{"compound": "O1 Se1 Zr1", "space_group": "No. 198", "method": "ML-r²SCAN+rVV10", "r2SCAN-BTE orientationally averaged lattice thermal conductivity at 300 K in the isotopically pure limit [W/m-K]": 9.2}
{"compound": "Ac2 Te5 Zr1", "space_group": "No. 62", "method": "ML-r²SCAN+rVV10", "r2SCAN-BTE orientationally averaged lattice thermal conductivity at 300 K in the isotopically pure limit [W/m-K]": 1.06}
{"compound": "Cs2AgMnF6", "space_group": "I4/mmm", "system": "at 300 K", "method": "ML-r²SCAN+U", "κ_lat without phonon-isotope scattering [W/m-K]": 1.13}
{"compound": "YNiO3 (yttrium nickelate)", "space_group": "No. 146", "system": "at a temperature of 300 K", "method": "ML-r²SCAN+U", "κ_lat without phonon-isotope scattering [W/m-K]": 5.8}
{"compound": "Dy6 Se4 Te8 Zn3", "space_group": "No. 8", "method": "ML-r²SCAN+rVV10", "r2SCAN-BTE orientationally averaged lattice thermal conductivity at 300 K in the isotopically pure limit [W/m-K]": 1.47}
{"compound": "Cr1 Mn7 O16", "space_group": "No. 10", "system": "at a temperature of 300 K", "method": "ML-r²SCAN+U", "κ_lat without phonon-isotope scattering [W/m-K]": 45}
{"compound": "Be2 Cd1 Hg4 Mg1 S8", "space_group": "No. 2", "method": "ML-r2SCAN", "r2SCAN-BTE orientationally averaged lattice thermal conductivity at 300 K in the isotopically pure limit [W/m-K]": 0.80}
{"compound": "Ag2 Cd1 Hf1 Se4", "space_group": "No. 7", "system": "temperature: 300", "method": "ML-r2SCAN", "r2SCAN-BTE orientationally averaged lattice thermal conductivity at 300 K in the isotopically pure limit [W/m-K]": 0.38}
{"compound": "O2 Rb1 Sc1", "space_group": "No. 194", "method": "ML-r2SCAN", "r2SCAN-BTE orientationally averaged lattice thermal conductivity at 300 K in the isotopically pure limit [W/m-K]": 9.1}
{"compound": "C15H11NO", "space_group": "No. 2", "system": "at a temperature of 300 K", "method": "ML-r2SCAN", "κ_lat without phonon-isotope scattering [W/m-K]": 1.82}
{"compound": "Hf1 O5 U1", "space_group": "No. 54", "system": "at a temperature of 300 K", "method": "ML-r²SCAN+U", "κ_lat without phonon-isotope scattering [W/m-K]": 5.5}
{"compound": "Ag1 Cr1 Cu1 Fe1 O4", "space_group": "No. 7", "system": "at a temperature of 300 K", "method": "ML-r²SCAN+U", "κ_lat without phonon-isotope scattering [W/m-K]": 12.0}
{"compound": "ordered Ge0.25Si0.75Se", "space_group": "No. 160", "method": "ML-r²SCAN+rVV10", "r2SCAN-BTE orientationally averaged lattice thermal conductivity at 300 K in the isotopically pure limit [W/m-K]": 6.7}
{"compound": "Ba1 O2 Pb2 Te1", "space_group": "No. 11", "system": "at a temperature of 300 K", "method": "ML-r²SCAN+U", "κ_lat without phonon-isotope scattering [W/m-K]": 1.22}
{"compound": "Bi1 Fe1 La1 O6 Sr1", "space_group": "No. 7", "system": "at a temperature of 300 K", "method": "ML-r²SCAN+U", "κ_lat without phonon-isotope scattering [W/m-K]": 1.76}
{"compound": "As2 Ba3 P1", "space_group": "No. 189", "method": "ML-r²SCAN+rVV10", "r2SCAN-BTE orientationally averaged lattice thermal conductivity at 300 K in the isotopically pure limit [W/m-K]": 2.51}
{"compound": "Al1 Ge1 N3 Zn1", "space_group": "No. 4", "system": "temperature: 300", "method": "ML-r2SCAN", "r2SCAN-BTE orientationally averaged lattice thermal conductivity at 300 K in the isotopically pure limit [W/m-K]": 71}
{"compound": "Cl2 Hf1 Po2", "space_group": "No. 2", "system": "at a temperature of 300 K", "method": "ML-r²SCAN+rVV10", "κ_lat without phonon-isotope scattering [W/m-K]": 1.79}
{"compound": "Mg3 Mo1 O6", "space_group": "No. 146", "system": "at a temperature of 300 K", "method": "ML-r2SCAN", "κ_lat without phonon-isotope scattering [W/m-K]": 6.7}
{"compound": "NaZn(ZrO3)(OH)", "space_group": "Pmn21", "system": "at 300 K", "method": "ML-r2SCAN", "κ_lat without phonon-isotope scattering [W/m-K]": 3.17}
{"compound": "C10H15ClN4OSZn", "space_group": "No. 2", "system": "at a temperature of 300 K", "method": "ML-r2SCAN", "κ_lat without phonon-isotope scattering [W/m-K]": 1.12}
{"compound": "Ca3 Hf1 P2 Se2", "space_group": "No. 65", "method": "ML-r²SCAN+rVV10", "r2SCAN-BTE orientationally averaged lattice thermal conductivity at 300 K in the isotopically pure limit [W/m-K]": 7.5}
{"compound": "HgInAlTe4", "space_group": "I-4", "system": "temperature: 300", "method": "ML-r2SCAN", "r2SCAN-BTE orientationally averaged lattice thermal conductivity at 300 K in the isotopically pure limit [W/m-K]": 1.66}
{"compound": "Mn1 O6 Rh3", "space_group": "No. 146", "system": "temperature: 300", "method": "ML-r2SCAN", "r2SCAN-BTE orientationally averaged lattice thermal conductivity at 300 K in the isotopically pure limit [W/m-K]": 29.4}